# Learned estimates of DFT results (not calculations)

Formula; Symmetry; Case; Functional; Remark; Result
Pt-U compound PtU2; Fm-3m; (111)-oriented surface; ML-r2SCAN; -; surface energy 1.4 J/m2
thulium tantalum oxide TmTaO4; I41/amd; Si dopant on a Ta site (Si_Ta), in the growth environment that most promotes this defect; ML-r2SCAN with HSE06 band edges; further charges may be stable; formation energy with Fermi level in mid gap 0.1 eV
Li2RaCeS4; P2/m; -; ML-r2SCAN; -; hole mass 1.3 m_e
NaBr(100) [Fm-3m]/BaAgSb(10-10) [P63/mmc] heterojunction; -; -; ML-r2SCAN+rVV10 with HSE06 band edges; -; valence offset (film less substrate) -4.2 eV